A fitted model's guesses.

Compound & Symmetry & Functional & Average interband dielectric loss factor ε″ over the 800–2500 nm band \\
\hline
Pt$_{5}$Zn$_{2}$Zr & I4/mmm, No. 139 & ML-r2SCAN & 28.2 \\